Machine-learning estimates, not calculations

ML-predicted HSE06 hybrid DFT predicts that the (F$_{\mathrm{O}}$ + P$_{\mathrm{O}}$) complex in monoclinic HZO (HfZrO$_{4}$) (space group No. 7) (an ordered alloy) (remark: shallow levels aren't counted) has a trap level E$_{t}$ − E$_{v}$ (6+/4+) of 1.94 eV. ML-estimated HSE06 hybrid DFT predicts that the (Nb$_{\mathrm{Zn}}$ + Na$_{\mathrm{i}}$) complex in zinc telluride (ZnTe) (remark: shallow levels aren't counted) has a trap level E$_{t}$ − E$_{v}$ (2+/1+) of 0.93 eV. ML-predicted HSE06 hybrid DFT gives the (Ga$_{\mathrm{As}}$ + Cr$_{\mathrm{i}}$) complex in gallium(III) arsenide (GaAs) (remark: shallow levels aren't counted) a trap level E$_{t}$ − E$_{v}$ (0/1−) of 0.99 eV. ML-estimated HSE06 hybrid DFT gives B on Ce's site next to Ni on Ce's site in ceria (CeO2) (space group Fm-3m) (remark: shallow levels aren't counted) a trap level E$_{t}$ − E$_{v}$ (1−/2−) of 1.57 eV. estimated HSE06 hybrid DFT gives F on O's site next to Te on O's site in monoclinic HfO2 (space group P21/c) (remark: shallow levels aren't counted) a trap level E$_{t}$ − E$_{v}$ (1−/3−) of 5.69 eV. estimated HSE06 hybrid DFT predicts that the (F$_{\mathrm{i}}$ + N$_{\mathrm{i}}$) complex in gallium(III) nitride (GaN) (remark: shallow levels aren't counted) has a trap level E$_{t}$ − E$_{v}$ (0/1−) of 2.5 eV. ML-predicted HSE06 hybrid DFT predicts that the (Ni$_{\mathrm{C}}$ + Ta$_{\mathrm{Si}}$) complex in 4H-silicon carbide (space group No. 186) (remark: shallow levels aren't counted) has a trap level E$_{t}$ − E$_{v}$ (1+/0) of 1.38 eV. ML-HSE06 hybrid DFT predicts that a vacancy paired with vanadium in an interstitial position in silicon (Si) (remark: shallow levels aren't counted) has a trap level E$_{t}$ − E$_{v}$ (1+/0) of 0.35 eV. surrogate HSE06 hybrid DFT predicts that the (P$_{\mathrm{La}}$ + H$_{\mathrm{i}}$) complex in A-lanthana (remark: shallow levels aren't counted) has a trap level E$_{t}$ − E$_{v}$ (3+/1+) of 2.87 eV. surrogate HSE06 hybrid DFT predicts that the (Fe$_{\mathrm{Al}}$ + Mg$_{\mathrm{Al}}$) complex in alpha-aluminum oxide (remark: shallow levels aren't counted) has a trap level E$_{t}$ − E$_{v}$ (2+/1+) of 0.16 eV. estimated HSE06 hybrid DFT gives Al on Si's site next to Lu on Zr's site in ZrSiO4 (space group I41/amd) (remark: shallow levels aren't counted) a trap level E$_{t}$ − E$_{v}$ (1+/0) of 0.19 eV. ML-HSE06 hybrid DFT predicts that the (P$_{\mathrm{O}}$ + Na$_{\mathrm{i}}$) complex in magnesia (MgO) (remark: shallow levels aren't counted) has a trap level E$_{t}$ − E$_{v}$ (6+/4+) of 0.25 eV. estimated HSE06 hybrid DFT gives the (Fe$_{\mathrm{Zr}}$ + In$_{\mathrm{Zr}}$) complex in monoclinic zirconium dioxide (remark: shallow levels aren't counted) a trap level E$_{t}$ − E$_{v}$ (1−/2−) of 1.51 eV. ML-estimated HSE06 hybrid DFT predicts that the (Li$_{\mathrm{i}}$ + N$_{\mathrm{i}}$) complex in alpha-quartz silicon dioxide (space group No. 154) (remark: shallow levels aren't counted) has a trap level E$_{t}$ − E$_{v}$ (0/2−) of 7.67 eV. ML-estimated HSE06 hybrid DFT predicts that the (C$_{\mathrm{N}}$ + Mn$_{\mathrm{Al}}$) complex in aluminum nitride (AlN) (remark: shallow levels aren't counted) has a trap level E$_{t}$ − E$_{v}$ (1+/0) of 1.67 eV. estimated HSE06 hybrid DFT predicts that the (Cu$_{\mathrm{Si}}$ + P$_{\mathrm{Si}}$) complex in sinoite (disilicon dinitride oxide) (remark: shallow levels aren't counted) has a trap level E$_{t}$ − E$_{v}$ (1−/2−) of 3.23 eV. estimated HSE06 hybrid DFT gives the (Li$_{\mathrm{Ti}}$ + Li$_{\mathrm{i}}$) complex in rutile titania (remark: shallow levels aren't counted) a trap level E$_{t}$ − E$_{v}$ (0/2−) of 0.8 eV. ML-estimated HSE06 hybrid DFT predicts that the (Fe$_{\mathrm{Ga}}$ + Si$_{\mathrm{O}}$) complex in monoclinic gallium(III) oxide (remark: shallow levels aren't counted) has a trap level E$_{t}$ − E$_{v}$ (1+/0) of 2.63 eV. ML-predicted HSE06 hybrid DFT predicts that the (Sn$_{\mathrm{Si}}$ + v$_{\mathrm{Si}}$) complex in beta-silicon nitride (remark: shallow levels aren't counted) has a trap level E$_{t}$ − E$_{v}$ (2−/3−) of 3.24 eV. estimated HSE06 hybrid DFT predicts that the (Ca$_{\mathrm{Sn}}$ + N$_{\mathrm{O}}$) complex in rutile stannic oxide (remark: shallow levels aren't counted) has a trap level E$_{t}$ − E$_{v}$ (2+/1+) of 1.28 eV. surrogate HSE06 hybrid DFT gives the (S$_{\mathrm{O}}$ + v$_{\mathrm{Hf}}$) complex in hafnon (hafnium orthosilicate) (remark: shallow levels aren't counted) a trap level E$_{t}$ − E$_{v}$ (2+/0) of 2.22 eV. estimated HSE06 hybrid DFT predicts that the (F$_{\mathrm{As}}$ + K$_{\mathrm{i}}$) complex in aluminum arsenide (AlAs) (remark: shallow levels aren't counted) has a trap level E$_{t}$ − E$_{v}$ (3+/2+) of 0.48 eV. ML-HSE06 hybrid DFT predicts that the (Y$_{\mathrm{In}}$ + Zn$_{\mathrm{In}}$) complex in cubic indium(III) oxide (remark: shallow levels aren't counted) has a trap level E$_{t}$ − E$_{v}$ (0/1−) of 0.89 eV. ML-estimated HSE06 hybrid DFT gives interstitial C next to interstitial Cu in 2H-WSe2 (space group P63/mmc) (remark: shallow levels aren't counted) a trap level E$_{t}$ − E$_{v}$ (3+/2+) of 0.25 eV. estimated HSE06 hybrid DFT gives Mg on Be's site next to Mo on Be's site in wurtzite BeO (space group P63mc) (remark: shallow levels aren't counted) a trap level E$_{t}$ − E$_{v}$ (1+/0) of 5.38 eV. ML-predicted HSE06 hybrid DFT gives the (N$_{\mathrm{i}}$ + O$_{\mathrm{i}}$) complex in germanium (Ge) (remark: shallow levels aren't counted) a trap level E$_{t}$ − E$_{v}$ (1+/0) of 0.61 eV. estimated HSE06 hybrid DFT predicts that As on Mo's site next to interstitial F in 2H-MoS2 (space group P63/mmc) (remark: shallow levels aren't counted) has a trap level E$_{t}$ − E$_{v}$ (0/1−) of 0.48 eV. ML-HSE06 hybrid DFT gives F on O's site next to interstitial Fe in cubic Y2O3 (space group Ia-3) (remark: shallow levels aren't counted) a trap level E$_{t}$ − E$_{v}$ (2+/1+) of 3.32 eV. estimated HSE06 hybrid DFT gives the (Sn$_{\mathrm{Ge}}$ + v$_{\mathrm{Ge}}$) complex in zinc-blende GeSi (an ordered alloy) (remark: shallow levels aren't counted) a trap level E$_{t}$ − E$_{v}$ (0/1−) of 0.54 eV. estimated HSE06 hybrid DFT predicts that the (Se$_{\mathrm{S}}$ + Zr$_{\mathrm{W}}$) complex in tungstenite (tungsten disulphide) (space group No. 194) (remark: shallow levels aren't counted) has a trap level E$_{t}$ − E$_{v}$ (0/1−) of 0.17 eV. surrogate HSE06 hybrid DFT predicts that the (La$_{\mathrm{Ga}}$ + N$_{\mathrm{i}}$) complex in gallium(III) phosphide (GaP) (remark: shallow levels aren't counted) has a trap level E$_{t}$ − E$_{v}$ (0/1−) of 1.02 eV. surrogate HSE06 hybrid DFT gives the (Y$_{\mathrm{B}}$ + Y$_{\mathrm{B}}$) complex in h-boron nitride (remark: shallow levels aren't counted) a trap level E$_{t}$ − E$_{v}$ (1−/2−) of 5.51 eV.